# Estimates from a network trained on simulations for real and hypothetical materials (not first-principles results)

[ML-r2SCAN on a learned potential's paths] Ga3 Ni2 [P3m1], interstitial Ni (Ni_i) diffusion, path: the easiest: activation barrier for hopping = 0.72 eV
[ML-HSE06 on a learned potential's paths] Dion–Jacobson layered perovskite KCa2Nb3O10 [P2_1/m], V_K migration, ion charge: 2, path: the easiest: activation barrier for hopping = 1.29 eV
[ML-r2SCAN on a learned potential's paths] Al3 B2 Cr4 [P4/mmm], V_B migration, path: the easiest: activation barrier for hopping = 1.78 eV
[ML-r2SCAN+rVV10 on a learned potential's paths] Li1 Na1 Te1 [P4/nmm], interstitial Li (Li_i) diffusion, ion charge: 1, path: the easiest: activation barrier for hopping = 0.33 eV
[ML-r2SCAN+rVV10 on a learned potential's paths] Ca1 S1 [Fm-3m], V_S migration, ion charge: -2, path: the easiest: activation barrier for hopping = 2.05 eV
[ML-HSE06 on a learned potential's paths] Ba1 Mg3 O12 Ti4 [P4/mmm], V_Ba migration, ion charge: 2, path: the easiest: activation barrier for hopping = 4.49 eV
[ML-HSE06 on a learned potential's paths] Ba1 Np1 O6 Ti1 [P-31c], interstitial Np (Np_i) diffusion, ion charge: 3, path: the easiest: activation barrier for hopping = 1.67 eV
[ML-HSE06 on a learned potential's paths] Ca6 O8 Ti1 [Fm-3m], V_O migration, ion charge: -2, path: the easiest: activation barrier for hopping = 1.89 eV
[ML-r2SCAN+rVV10 on a learned potential's paths] Ce1 Ge4 O4 Pt3 Te12 [P4mm], V_Ge migration, path: the easiest: activation barrier for hopping = 1.73 eV
[ML-r2SCAN on a learned potential's paths] C18H16O6 [P-1], V_C migration, ion charge: 2, path: the easiest: activation barrier for hopping = 0.95 eV
[ML-r2SCAN on a learned potential's paths] Ga2 Sn1 Te4 [I422], V_Te migration, ion charge: -2, path: the easiest: activation barrier for hopping = 0.84 eV
[ML-HSE06 on a learned potential's paths] K1 O3 Ti1 Tl1 [Cmce], V_K migration, ion charge: 2, path: the easiest: activation barrier for hopping = 0.74 eV
[ML-r2SCAN on a learned potential's paths] ZnGa2S4 [Fd-3m], S migration by the vacancy mechanism, charge: -2, path: the easiest: activation barrier for hopping = 1.11 eV
[ML-r2SCAN on a learned potential's paths] V7ZnSeS13 [C2], Zn migration by the vacancy mechanism, charge: 2, path: the easiest: activation barrier for hopping = 1.06 eV
[ML-HSE06 on a learned potential's paths] Ga1 H2 N1 O1 [P2], V_O migration, ion charge: -2, path: the easiest: activation barrier for hopping = 1.53 eV
[ML-HSE06 on a learned potential's paths] Cu2 O11 Ta4 [P2_1/c], V_O migration, ion charge: -2, path: the easiest: activation barrier for hopping = 0.99 eV
[ML-r2SCAN on a learned potential's paths] B4 Ti1 V3 [Pmm2], v_B migration, path: the easiest: activation barrier for hopping = 1.72 eV
[ML-r2SCAN on a learned potential's paths] Rh3Ga [Pm-3m], Rh migration by the vacancy mechanism, path: the easiest: activation barrier for hopping = 1.38 eV
[ML-r2SCAN on a learned potential's paths] C1 Ni3 Zr3 [Fd-3m], V_Zr migration, path: the easiest: activation barrier for hopping = 1.64 eV
[ML-r2SCAN on a learned potential's paths] Ni1 O24 Ti11 [C222], interstitial Ni (Ni_i) diffusion, ion charge: 2, path: the easiest: activation barrier for hopping = 1.31 eV
[ML-HSE06 on a learned potential's paths] Hf1 Ni1 O3 [R3c], V_O migration, ion charge: -2, path: the easiest: activation barrier for hopping = 0.93 eV
[ML-r2SCAN on a learned potential's paths] Fe13 In3 [Pm-3m], V_Fe migration, path: the easiest: activation barrier for hopping = 0.63 eV
[ML-HSE06 on a learned potential's paths] Ca1 Cs1 In1 S3 [C2/c], interstitial In (In_i) diffusion, ion charge: 2, path: the easiest: activation barrier for hopping = 0.56 eV
[ML-r2SCAN+rVV10 on a learned potential's paths] Al3GaSb4 [P-43m], Al migration by the interstitial mechanism, charge: 3, path: the easiest: activation barrier for hopping = 0.79 eV
[ML-r2SCAN+rVV10 on a learned potential's paths] Hg4Se3S [P-4m2], S migration by the vacancy mechanism, charge: -2, path: the easiest: activation barrier for hopping = 0.83 eV
[ML-r2SCAN on a learned potential's paths] Ba1 In1 Zn3 [P4/nmm], interstitial Zn (Zn_i) diffusion, path: the easiest: activation barrier for hopping = 0.22 eV
[ML-r2SCAN+rVV10 on a learned potential's paths] O5 Se1 U1 [P2_1/m], V_Se migration, ion charge: 2, path: the easiest: activation barrier for hopping = 1.66 eV
[ML-r2SCAN on a learned potential's paths] Ba4 Hf1 O12 Po3 [I4mm], V_Ba migration, ion charge: 2, path: the easiest: activation barrier for hopping = 2.55 eV
[ML-HSE06 on a learned potential's paths] Ba2 Co1 O5 Y1 [P2_1/c], V_O migration, ion charge: -2, path: the easiest: activation barrier for hopping = 0.63 eV
[ML-r2SCAN on a learned potential's paths] Cd1 O1 [P6_3mc], interstitial Cd (Cd_i) diffusion, ion charge: 2, path: the easiest: activation barrier for hopping = 0.23 eV
[ML-r2SCAN on a learned potential's paths] Cu5AgBe3B [P4mm], B migration by the vacancy mechanism, path: the easiest: activation barrier for hopping = 1.64 eV
[ML-r2SCAN on a learned potential's paths] TiPtZnAl [F-43m], Pt migration by the interstitial mechanism, path: the easiest: activation barrier for hopping = 0.68 eV